Estimates, from a fitted model

Columns: ML-estimated band gap [electron-volts]; ML-estimated bulk modulus [GPa]
AsSiO4 = 5.66, 41.6
strontium yttrium fluoride SrY2F8 (C2/m, monoclinic) = 10.31, 89
cobalt iodide CoI3 = 1.85, 14.0
Gd(InTe2)3 = 0.70, 30.0
Na3CoC5.94Hf0.06N6 = 3.99, 22.4
aluminum indium phosphide Al0.76In0.24P = 2.40, 83
Ho0.5Pr0.5N = 1.48, 157
lithium vanadium selenide Li3VSe3 = 1.46, 32.2